Estimated by a model fitted to DFT

| Formula | System | Theory | Migration barrier [eV] |
|---|---|---|---|
| 4H-SiC | diffusion of carbon-site nitrogen via carbon vacancies, charge state -2 | ML-predicted DFT-r2SCAN | 3.73 |